# A fitted model's guesses for real and hypothetical materials (not simulated directly)

Compound	Symmetry	Functional	I$_{IR}$ of the strongest band [km/mol]
Na$_{2}$InAlS$_{4}$	I-42m	ML-DFT-r2SCAN	926
cryolite-type sodium hexafluorogallate	-	ML-DFT-r2SCAN	235
Sr$_{3}$Ga$_{3}$N$_{5}$	Cc	ML-DFT-r2SCAN	1354
Ca$_{6}$Si$_{13}$Mo$_{2}$Pb$_{3}$O$_{42}$	Pmm2	ML-DFT-r2SCAN	3816